Estimates, from a fitted model

Columns: ML-estimated bulk modulus K [gigapascals]; ML-estimated formation enthalpy [eV/atom]; ML-estimated highest phonon frequency [cm-1]; ML-estimated melting point [K]; ML-estimated thermal conductivity [W/(m K)]
Cs$_2$W$_3$CrO$_{13}$, 52 -2.18 1100 1082 1.3
BaPrVO4, 120 -3.21 660 2168 2.5
Al2Ni0.2Be0.8O4, 230 -3.27 930 2165 12
Mo$_5$PdNi$_2$, 260 -0.07 310 1740 16
SrFe$_2$Al$_9$, 80 -0.27 390 1372 6.5
SeRh2, 170 -0.21 280 1426 7.9
Al$_{0.2}$Ga$_{0.8}$H$_3$, 9 0.09 2500 259 3.8
CoSbFeAl, 140 -0.22 330 1331 11
Sb0.96Si0.04, 41 -0.01 220 719 6.0
rhombohedral OsCdO$_3$ (R$\bar{3}$c, no. 167), 200 -1.18 620 1530 4.6
Ni$_2$NRu$_3$, 270 0.02 470 1652 27
CoRuP, 220 -0.54 440 1560 8
CuSn$_2$WO$_6$, 48 -1.66 840 1148 2.8
K0.89Na1.11MgC2O6, 58 -2.14 1400 1053 2.4
Rb$_5$Hg$_7$, 12 -0.27 120 489 6.4
Na$_2$K$_3$NiSO$_2$, 30 -1.29 570 1082 1.8